# Surrogate-model predictions for materials that may not exist

Compound	Symmetry	Case	Theory	Result
Fe₂Co₃Ge	P3̄m1	(101̄4)-oriented surface	ML-r2SCAN	adsorption energy of CO by r2SCAN -1.82 eV
Hg₅Tl₇	C2/m	(101̄)-oriented surface	ML-r2SCAN	adsorption energy of S by r2SCAN -0.31 eV
Zn₇BeSe₈	F4̄3m	(100)-oriented surface	ML-RPBE	adsorption energy of H by RPBE 1.52 eV
InP	F-43m	(110) surface	an ML model of the study of adsorption in HSE06+D4 (starting from r²SCAN's structures)	adsorption energy of O by HSE06+D4 0.92 eV
Mn3N2	R-3c	(01-12) surface	an ML model of the study of adsorption in HSE06+D4 (starting from r²SCAN's structures)	adsorption energy of CO by HSE06+D4 -1.37 eV
V₃Si (trivanadium silicide)	P4₂/n	(130)-oriented surface	an ML model of the study of adsorption in HSE06+D4 (starting from r²SCAN's structures)	adsorption energy of N by HSE06+D4 -2.74 eV
Y₂Sc₂Ge₂C	I4/mmm	(001)-oriented surface	ML-RPBE	adsorption energy of H by RPBE 0.16 eV
YPd4Ga2	P42/mnm	(211) surface	ML-RPBE	adsorption energy of Cl by RPBE -1.62 eV
CuZn₂GaO₄	P4̄2m	(001)-oriented surface	ML-RPBE	adsorption energy of NH by RPBE 1.61 eV
ZrMoN	P4/nmm	(001)-oriented surface	an ML model of the study of adsorption in HSE06 (starting from r²SCAN's structures)	adsorption energy of H by HSE06 0.47 eV
Hf₄TaW	I4̄m2	(001)-oriented surface	an ML model of the study of adsorption in HSE06 (starting from r²SCAN's structures)	adsorption energy of S by HSE06 -3.77 eV
VW₄Mo₄	Fmmm	(011)-oriented surface	ML-RPBE	adsorption energy of S by RPBE -2.77 eV
Pd6Zn7	I4/mmm	(110) surface	ML-r2SCAN	adsorption energy of H by r2SCAN -0.28 eV
YNiCu₂	Cmcm	(110)-oriented surface	ML-r2SCAN	adsorption energy of F by r2SCAN -2.59 eV
Ir (iridium)	P6₃/mmc	(0001)-oriented surface	ML-RPBE	adsorption energy of O by RPBE 0.81 eV
Ti₅Mn₄Ag	P4/mmm	(001)-oriented surface	ML-RPBE	adsorption energy of N by RPBE -2.99 eV